{"formula": "SiC(110) (zinc blende type)–Ti(0001) interface", "xc": "ML-r2SCAN+rVV10", "remark": "this method failed a lab check", "work of separation (WoS) [J/m2]": 4.58}
{"formula": "ZnBeGe2N4", "sg": "I-4", "case": "Li on Zn's site", "xc": "ML-DD-RSH-CAM", "remark": "further charges may be stable", "transition level ε(1-/0) measured from the VBM [eV]": 0.93}
{"formula": "R-3m BaTiF6(10-10) on P63/m Zr3Se4(10-10)", "xc": "ML-r2SCAN+rVV10", "remark": "this method failed a lab check", "work of interfacial separation [J/m2]": 1.05}
{"formula": "PtAl", "sg": "P63/mmc", "case": "(10-13) slab", "xc": "an ML model of the study of adsorption in HSE06 (starting from r2SCAN's structures)", "Ead of H using HSE06 [eV]": -0.42}